Estimated by a model fitted to DFT

alpha-quartz SiO2 (space group #154), Re_Si–O_Si center
functional: ML-HSE06 hybrid DFT
pair binding energy (O_Si′ + Re_Si^× → (O_Si-Re_Si)′, > 0 is attractive): 2.59 eV

InP, S_P–Nb_In center
functional: ML-predicted HSE06 hybrid DFT
pair binding energy (Fermi energy at the valence band edge, > 0 is attractive): -0.93 eV

monoclinic Ga2O3, Ti_Ga–Te_O center
functional: ML-estimated HSE06 hybrid DFT
pair binding energy (Te_O^•••• + Ti_Ga^• → (Te_O-Ti_Ga)^•••••, > 0 is attractive): -0.94 eV

α-Al2O3 (space group #167), Fe_Al–Fe_Al center
functional: ML-predicted HSE06 hybrid DFT
pair binding energy (Fe_Al^× + Fe_Al^× → (Fe_Al-Fe_Al)^×, > 0 is attractive): 0.29 eV

4H-SiC, Zn_C–F_C center
functional: surrogate HSE06 hybrid DFT
pair binding energy (F_C^• + Zn_C^× → (F_C-Zn_C)^•, > 0 is attractive): 2.93 eV

AlN, Nb_Al–Na_Al center
functional: ML-HSE06 hybrid DFT
pair binding energy (Fermi energy at the valence band edge, > 0 is attractive): 0.18 eV

polar orthorhombic HfO2 (space group #29), Be_Hf–Al_Hf center
functional: surrogate HSE06 hybrid DFT
pair binding energy (Al_Hf^× + Be_Hf^× → (Al_Hf-Be_Hf)^×, > 0 is attractive): 1.45 eV

ZnTe, Cr_i–V_Zn center
functional: surrogate HSE06 hybrid DFT
pair binding energy (V_Zn′′ + Cr_i^• → (V_Zn-Cr_i)′, > 0 is attractive): 1.07 eV

baddeleyite (ZrO2), Nb_Zr–Mo_Zr center
functional: ML-HSE06 hybrid DFT
pair binding energy (Mo_Zr^× + Nb_Zr^• → (Mo_Zr-Nb_Zr)^•, > 0 is attractive): 0.06 eV

Si, Co_i–Pt_Si center
functional: surrogate HSE06 hybrid DFT
pair binding energy (Pt_Si′ + Co_i^• → (Pt_Si-Co_i)^×, > 0 is attractive): 0.99 eV

bixbyite In2O3 (space group #206), Te_O–Mg_In center
functional: estimated HSE06 hybrid DFT
pair binding energy (Mg_In′ + Te_O^•••• → (Mg_In-Te_O)^•••, > 0 is attractive): 2.82 eV

GaAs, Na_Ga–Ge_Ga center
functional: ML-estimated HSE06 hybrid DFT
pair binding energy (Fermi energy at the conduction band edge, > 0 is attractive): 0.62 eV

cubic Sc2O3 (space group Ia-3), Ge on Sc's site next to In on Sc's site
functional: estimated HSE06 hybrid DFT
pair binding energy (Ge_Sc′ + In_Sc′′ → (Ge_Sc-In_Sc)′′′, > 0 is attractive): 0.1 eV

2H-WSe2, Ti_W–As_W center
functional: ML-predicted HSE06 hybrid DFT
pair binding energy (neutral pair from neutral constituents, > 0 is attractive): 0.42 eV

GaN, Co_i–P_N center
functional: surrogate HSE06 hybrid DFT
pair binding energy (P_N^• + Co_i^•• → (P_N-Co_i)^•••, > 0 is attractive): 0.46 eV

diamond (C), Cu_i–As_C center
functional: ML-predicted HSE06 hybrid DFT
pair binding energy (As_C^• + Cu_i^• → (As_C-Cu_i)^••, > 0 is attractive): -1.3 eV

hexagonal La2O3 (space group P-3m1), Al on La's site next to Ga on O's site
functional: ML-HSE06 hybrid DFT
pair binding energy (Al_La^× + Ga_O^× → (Al_La-Ga_O)^×, > 0 is attractive): 1.43 eV

InGaZnO4 (space group #10), Ti_Zn–Li_In center, ordered arrangement of the alloy atoms
functional: ML-predicted HSE06 hybrid DFT
pair binding energy (Li_In^× + Ti_Zn^•• → (Li_In-Ti_Zn)^••, > 0 is attractive): 0.23 eV

cassiterite (SnO2), Zn_Sn–Mg_Sn center
functional: ML-HSE06 hybrid DFT
pair binding energy (Mg_Sn′′ + Zn_Sn′ → (Mg_Sn-Zn_Sn)′′′, > 0 is attractive): -0.13 eV

Ge, Li_i–F_i center
functional: ML-HSE06 hybrid DFT
pair binding energy (F_i′ + Li_i^• → (F_i-Li_i)^×, > 0 is attractive): 0.55 eV

Si2N2O (space group Cmc21), vacancy of N next to a vacancy of O
functional: ML-HSE06 hybrid DFT
pair binding energy (V_N′ + V_O^× → (V_N-V_O)′, > 0 is attractive): 0.83 eV